Surrogate-model predictions

compound  symmetry  case  functional  binding energy (positive if they attract) (N_O(+2) + Sc_Al(0) → N_O–Sc_Al(+2)) [eV]
theta-Al2O3  C2/m  N on O's site next to Sc on Al's site  ML-predicted HSE06  0.04